Q: What does ML-r2SCAN+rVV10 give for a P-31m Ta2N(0001)/R-3m RbSmS2(10-14) stack (remark: this method failed a lab check)?
A: The work of separation is 1.51 J m-2.

Task: estimate the ML-r2SCAN+rVV10 result for a P6_3/mmc Hf(0001)/P-3m1 Ba5Ta4O15(0001) stack (remark: this method failed a lab check).
Answer: work of separation 1.60 J m-2

Q: What does ML-r2SCAN+rVV10 give for a P6_3/mmc Tm(10-10)/I-42d CuBSe2(110) stack (remark: this method failed a lab check)?
A: The work of separation is 2.50 J m-2.

Task: estimate the ML-r2SCAN+rVV10 result for an Im-3m Na(100)/Cmcm TaB(010) stack, lattice match 2 (remark: this method failed a lab check).
Answer: work of separation 1.33 J m-2

Task: estimate the ML-r2SCAN+rVV10 result for a Pnma SrCaSn(101)/I4/mmm Ca2ZnN2(001) stack (remark: this method failed a lab check).
Answer: work of separation 1.04 J m-2

Q: What does ML-r2SCAN+rVV10 give for a C2/m CuAl(001)/P2_1/c La2Si2O7(011) stack (remark: this method failed a lab check)?
A: The work of separation is 1.20 J m-2.

Task: estimate the ML-r2SCAN+rVV10 result for a P4/mbm RbAlF4(001)/Pmc2_1 AlInN2(100) [wurtzite (11-20)] stack (remark: this method failed a lab check).
Answer: work of separation 0.27 J m-2

Task: estimate the ML-r2SCAN+rVV10 result for Pa-3 PdSb2(111) on I4/mmm Pt2Si(101) (remark: this method failed a lab check).
Answer: work of separation 2.23 J m-2

Task: estimate the ML-r2SCAN+rVV10 result for a C2/m CuAl(001)/R-3c ScBO3(10-14) stack (remark: this method failed a lab check).
Answer: work of separation 0.99 J m-2

Q: What does ML-r2SCAN+rVV10 give for a Cmcm YSi(010)/P6_3/mmc Mg(0001) stack (remark: this method failed a lab check)?
A: The work of separation is 1.26 J m-2.

Task: estimate the ML-r2SCAN+rVV10 result for P21/m MoTe2(001) on I-42d CuGaS2(110) (remark: this method failed a lab check).
Answer: work of separation 0.28 J m-2

Task: estimate the ML-r2SCAN+rVV10 result for a Pm-3m NbRh3(111)/Fm-3m TaN(100) stack (remark: this method failed a lab check).
Answer: work of separation 3.66 J m-2

Q: What does ML-r2SCAN+rVV10 give for an I4/mmm Gd2BiO2(001)/R-3m B6O(01-12) stack, lattice match 2 (remark: this method failed a lab check)?
A: The work of separation is 3.23 J m-2.

Task: estimate the ML-r2SCAN+rVV10 result for an I4/mmm K2MgH4(001)/F-43m SiGe(110) stack (remark: this method failed a lab check).
Answer: work of separation 0.26 J m-2

Q: What does ML-r2SCAN+rVV10 give for a Fm-3m NaBr(110)/R-3m RbHoSe2(11-20) stack, lattice match 2 (remark: this method failed a lab check)?
A: The work of separation is 0.51 J m-2.

Q: What does ML-r2SCAN+rVV10 give for an I4/mcm Fe2B(101)/P6/mmm LaGa2(0001) stack (remark: this method failed a lab check)?
A: The work of separation is 3.14 J m-2.